Predictions of a model fitted to DFT

According to ML-r2SCAN, cubic ZnCuZr2 in #225 has a mean sound speed of 2.4 km/s.
According to ML-r2SCAN, cubic InAl4MgLa4Ge in #215 has a mean sound speed of 2.9 km/s.
At the ML-r²SCAN+rVV10 level, triclinic ordered YMg2ScTe2.5S1.5 in #1 shows a mean sound speed of 2.9 km/s.
At the ML-r2SCAN level, trigonal Ti6OH2 in #162 shows a mean sound speed of 4.3 km/s.